{"compound": "Lu2S3", "space_group": "Ia-3", "system": "S on the Lu site (S_Lu)", "method": "ML-r2SCAN+rVV10 with HSE06 band edges", "remark": "further charges may be stable", "transition level above valence band (0/-1) [eV]": 1.3}
{"compound": "CaHgO2", "space_group": "R-3m", "method": "ML-r2SCAN", "mean lattice thermal conductivity with one isotope of each element at 300 K by the Boltzmann equation in r2SCAN [W/(m K)]": 17}
{"compound": "amorphous hafnium scandium aluminum oxynitride (Sc/(Hf+Sc+Al) = 0.35, Al/(Hf+Sc+Al) = 0.15, N/(N+O) = 0.08)", "method": "ML-r2SCAN with HSE06's shift", "remark": "a learned potential made the glass; this method failed a lab check", "estimated Tauc gap [eV]": 4.5}
{"compound": "interface between Ru3Ir and a-HfO2", "method": "ML-r2SCAN", "remark": "a learned potential made the glass; this method failed a lab check", "effective work function [eV]": 4.4}
{"compound": "Zn8Cu2Ag4O11", "space_group": "I4/m", "method": "ML-HSE06", "estimated band gap [eV]": 1.6}
{"compound": "amorphous Ta0.62Pb0.28Ge0.1O2.03", "method": "ML-r2SCAN+rVV10", "remark": "a learned potential made the glass", "Young's modulus [GPa]": 62}
{"compound": "Ir2AuZn7", "space_group": "P3m1", "method": "ML-r2SCAN", "estimated band gap [eV]": 0.0}
{"compound": "MgF2", "space_group": "Pbcn", "system": "Fe at the Mg position (Fe_Mg), growth conditions most conducive to defect formation", "method": "ML-r2SCAN with HSE06 band edges", "remark": "further charges may be stable", "formation energy with Fermi level in mid gap [eV]": 0.3}
{"compound": "Mg2Zn3S5", "space_group": "C2", "method": "ML-r2SCAN+rVV10", "estimated band gap [eV]": 3.2}
{"compound": "Ga2SiTe(110) surface", "space_group": "I-42d", "system": "from the bulk band edges", "method": "ML-r2SCAN", "ionization potential [eV]": 4.9}
{"compound": "Ca4SnAs4", "space_group": "P21", "system": "Sn vacancy", "method": "ML-r2SCAN+rVV10 with HSE06 band edges", "remark": "further charges may be stable", "transition level above valence band (0/-1) [eV]": 0.8}
{"compound": "1L TiS3 contacted by NiSi2(111)", "method": "ML-r2SCAN+rVV10", "unrelaxed work of separation [J/m²]": 0.6}